# Surrogate-model predictions for known or invented materials (not first-principles results)

Li₂YTiN₃ (111) surface in Ia3̄
functional: ML-r2SCAN meta-GGA
ionisation energy: 3.34 eV